Machine-learned estimates follow: all values approximate what the named method would give, and none is a calculation or measurement. Some random noise has been added.

What does estimated HSE06 give for the pair stabilization energy (energy saved by combining two neutral defects into a neutral complex) of the first-neighbour pair formed by the In_Ge substitutional defect and interstitial W in GeO2 (P42/mnm)? 4.00 eV.
The estimated HSE06 data give the binding energy (energy released when two neutral defects form a neutral pair) for one W atom in an interstitial position with one H atom in an interstitial position as its nearest neighbour in zinc-blende GaAs as 1.75 eV.
Checked the estimated HSE06 association energy (energy released on pairing, with all species neutral) for Zn at an interstitial site and the N_i defect on neighbouring sites in zinc-blende CdTe and got about 2.7 eV.
Turning to rhombohedral LaAlO3 containing substitutional Ni on the Al site and a single Ba atom replacing La as nearest neighbours, the estimated HSE06 binding energy (neutral pair relative to its separate neutral parts, positive if bound) amounts to about 0.1 eV.
The binding energy that estimated HSE06 assigns to a defect pair in tetragonal SrTiO3 with a single Ba atom replacing Sr next to a single Ag atom replacing Sr (remark: all defects neutral) is about 0.38 eV.
The value we adopt for the estimated HSE06 pair dissociation energy (energy needed to split the neutral pair into isolated neutral defects) of one Ga atom in place of a host Si atom next to interstitial Hf in SiC (P63mc) is 3.8 eV.
The estimated HSE06 number for the neutral complex binding energy of GaP (F-43m) containing the B-on-Ga substitution and Ru at an interstitial site as nearest neighbours is about 0.8 eV.
The short answer is that the estimated HSE06 pairing energy (isolated neutral defects minus neutral pair, positive if bound) for one Zr atom in an interstitial position adjacent to Mo substituting for Sn in SnO2 (P42/mnm) is 1.4 eV.
Here the neutral binding energy (referenced to the two isolated neutral defects, positive if pairing is favoured) for Sb occupying one Te site adjacent to interstitial Mn in zinc-blende CdTe is given by estimated HSE06 as about 1.9 eV.
Estimated HSE06 puts the binding energy (energy released when two neutral defects form a neutral pair) for As substituting for O in the first coordination shell of substitutional Co on the Sr site in SrTiO3 at 4.15 eV.
Here the neutral-pair binding energy for a defect pair in Si2N2O (Cmc21) with the As_O substitutional defect next to the Pt_i defect is given by estimated HSE06 as about 4.29 eV.
The entry for Sb on the Ge sublattice directly beside an extra S atom between lattice sites in GeO2 (P42/mnm) (remark: all defects neutral) records the estimated HSE06 binding energy as 1.60 eV.
Estimated HSE06 puts the neutral binding energy (referenced to the two isolated neutral defects, positive if pairing is favoured) for one Cr atom in an interstitial position directly beside substitutional Re on the Sc site in Sc2O3 (Ia-3) at 1.56 eV.
Estimated HSE06 puts the neutral-pair binding energy (positive when the pair is more stable than its separate neutral parts) for one Ge atom in place of a host Te atom and a single Mn adatom on neighbouring sites in monolayer MoTe2 at 1.68 eV.
Density functional theory with estimated HSE06 puts the binding energy (separated minus paired, all defects neutral) for the nearest-neighbour configuration of the C monovacancy and a single Fe atom replacing C in diamond at 5.22 eV.
Using estimated HSE06, we find that the pair dissociation energy (energy needed to split the neutral pair into isolated neutral defects) for one Mo atom in an interstitial position with Co substituting for W as its nearest neighbour in bulk 2H-WSe2 is 3.6 eV.
